Compound; Space group; Theory; Refractive-index anisotropy at 589 nm
CsO6ScSi2; No. 15; ML-r²SCAN shifted to the HSE06 gap; 0.03